Task: estimate the ML-r2SCAN+U result for the (11-3) surface of Bi2NiTcO6 (P21/c) (from the bulk band edges).
Answer: valence band maximum below the vacuum level 5.05 eV

Task: estimate the ML-r2SCAN meta-GGA result for amorphous Al78Si11Ca11 oxide (remark: a learned potential made the glass).
Answer: DC dielectric constant 8.4